compound  theory  remark  valence band offset ΔEv (positive if lower in Cd0.8125Mg0.1875S0.5625Se0.4375) [eV]
InAs/Cd0.8125Mg0.1875S0.5625Se0.4375 on In0.875Al0.125As(001)  ML-HSE06 + spin-orbit coupling  this method failed a lab check  1.16